A fitted model's guesses (not calculations)

Formula	Symmetry	Theory	Remark	Highest optical phonon frequency at Γ [cm⁻¹]
Zn23Zr6	Fm-3m, cubic	ML-r2SCAN meta-GGA	without LO-TO splitting	258